Formula	Space group	Method	Shear modulus [GPa]
Y3Zn3In6Pt8Au3	P4/nmm	ML-r2SCAN	25.0
Ba4Mg8Tl3Se9	P4/mmm, No. 123	ML-r2SCAN+rVV10	20.2
Y3AgW4S12	P4/mmm, No. 123	ML-r2SCAN	32.5
Sc9Mn4AsP6	P3m1, No. 156	ML-r2SCAN	62
Na4Zn5B12TeO28	C2/c	ML-r2SCAN	41.3
MnPd9Ag2	P4/mmm, No. 123	ML-r2SCAN	50
GaW2MnB4	Pmm2, No. 25	ML-r2SCAN	160
KHSnOF4	P21	ML-r2SCAN	14.4
BiTi8O7	Cmmm, No. 65	ML-r2SCAN	84
CuMoO4	P2/c	ML-r2SCAN+U	54
Al5Sb4P	C2	ML-r2SCAN+rVV10	34.7
Hf2W3Tc2Zn	P4/mmm	ML-r2SCAN	109
Zr4RuCu	P4/mmm, No. 123	ML-r2SCAN	56
ZrMgGe	F-43m, No. 216	ML-r2SCAN	30.3
Nb2HfSn	Fm-3m, No. 225	ML-PBEsol	37.2
NiMn3O4	I-42m, No. 121	ML-r2SCAN+U	27.2